Rough figures, taken from calculations and perturbed at random

Hf0.5Zr0.5O2 in hafnia's polar orthorhombic form, with Hf and Zr in alternate (001) planes, B atom at an interstitial site [+3] by approximate HSE06 -> kinetic barrier to long-range diffusion (along [1 0 0]) 0.88 eV